ML estimates (not simulated directly)

With ML-r2SCAN with HSE06's shift, we obtain for amorphous Nb71Mo22Ge7 oxide (remark: a learned potential made the glass; this method failed a lab check) a predicted Tauc gap of 4.0 eV.